At the ML-r2SCAN level, melt-quenched amorphous (Al2O3)0.338(SiO2)0.621(La2O3)0.041 (remark: a learned potential made the glass) shows a formation energy of -3.06 eV per atom.
According to ML-HSE06, Li5AlH2F6 (P4332) has a predicted band gap E_g of 7.15 eV.